Output of a DFT surrogate for real and hypothetical materials:

With ML-r²SCAN+rVV10, we obtain for a-GePTe (atomic ratio Ge:P:Te = 71:18:11) (remark: a learned potential made the glass) a density of 4.97 g/cm³.
Calculations on amorphous Ti42W23La19Nb16 oxide with ML-r²SCAN+rVV10 (remark: a learned potential made the glass) yield a density of 5.22 g/cm³.
With ML-r²SCAN+rVV10, we obtain for a-GeSbSe (atomic ratio Ge:Sb:Se = 53:21:26) (remark: a learned potential made the glass) a density of 5.26 g/cm³.
Calculations on a-InAsTeSe (atomic ratio In:As:Te:Se = 24:4:5:67) with ML-r²SCAN+rVV10 (remark: a learned potential made the glass) yield a density of 5.16 g/cm³.
Calculations on amorphous Ca58Sc42 oxide with ML-r²SCAN+rVV10 (remark: a learned potential made the glass) yield a density of 3.28 g/cm³.
Calculations on amorphous CoMoBP alloy (atomic ratio Co:Mo:B:P = 72:7:6:15) with ML-DFT (r2SCAN) (remark: a learned potential made the glass) yield a density of 8.30 g/cm³.
With ML-r²SCAN+rVV10, we obtain for a-Si–Ti–Al–O (27.7 at.% Si, 3.4 at.% Ti, 2.7 at.% Al and 66.2 at.% O) (remark: a learned potential made the glass) a density of 2.32 g/cm³.
With ML-r²SCAN+rVV10, we obtain for amorphous Ca40Ag7Te53 (remark: a learned potential made the glass) a density of 4.54 g/cm³.
Calculations on a-Si–Ti–B–Ge–O (13.4 at.% Si, 11.3 at.% Ti, 6.2 at.% B, 3.4 at.% Ge and 65.6 at.% O) with ML-r²SCAN+rVV10 (remark: a learned potential made the glass) yield a density of 2.75 g/cm³.
Calculations on amorphous CoNbGe alloy (atomic ratio Co:Nb:Ge = 73:17:10) with ML-DFT (r2SCAN) (remark: a learned potential made the glass) yield a density of 8.87 g/cm³.
With ML-r²SCAN+rVV10, we obtain for amorphous Al69Zr26Ti5 oxide (remark: a learned potential made the glass) a density of 3.93 g/cm³.
Calculations on amorphous NiZn alloy (atomic ratio Ni:Zn = 73:27) with ML-DFT (r2SCAN) (remark: a learned potential made the glass) yield a density of 8.79 g/cm³.
With ML-r²SCAN+rVV10, we obtain for a-GeSiTeSe (atomic ratio Ge:Si:Te:Se = 23:48:9:20) (remark: a learned potential made the glass) a density of 3.90 g/cm³.
Calculations on amorphous CoNb alloy (atomic ratio Co:Nb = 79:21) with ML-DFT (r2SCAN) (remark: a learned potential made the glass) yield a density of 8.92 g/cm³.
Calculations on a-In–P–Sn–O (24 at.% In, 9.3 at.% P, 2.5 at.% Sn and 64.2 at.% O) with ML-r²SCAN+rVV10 (remark: a learned potential made the glass) yield a density of 5.72 g/cm³.
With ML-r²SCAN+rVV10, we obtain for amorphous P7Se58As35 (remark: a learned potential made the glass) a density of 4.28 g/cm³.
With ML-r²SCAN+rVV10, we obtain for amorphous Mo57Bi25Si18 oxide (remark: a learned potential made the glass) a density of 5.39 g/cm³.
With ML-r²SCAN+rVV10, we obtain for amorphous Zn66W25In9 oxide (remark: a learned potential made the glass) a density of 6.17 g/cm³.
With ML-r²SCAN+rVV10, we obtain for a-PTeSe (atomic ratio P:Te:Se = 14:62:24) (remark: a learned potential made the glass) a density of 5.10 g/cm³.
Calculations on amorphous FeZrP alloy (atomic ratio Fe:Zr:P = 85:4:11) with ML-DFT (r2SCAN) (remark: a learned potential made the glass) yield a density of 7.32 g/cm³.
With ML-r²SCAN+rVV10, we obtain for a-Ti–P–Y–O (20.5 at.% Ti, 9.6 at.% P, 1.9 at.% Y and 67.9 at.% O) (remark: a learned potential made the glass) a density of 3.46 g/cm³.
With ML-r²SCAN+rVV10, we obtain for amorphous Hf72W22Mg6 oxide (remark: a learned potential made the glass) a density of 8.16 g/cm³.
With ML-DFT (r2SCAN), we obtain for a-MoB (atomic ratio Mo:B = 46:54) (remark: a learned potential made the glass) a density of 7.94 g/cm³.
With ML-r²SCAN+rVV10, we obtain for amorphous Sn47Zn28Mg25 oxide (remark: a learned potential made the glass) a density of 5.73 g/cm³.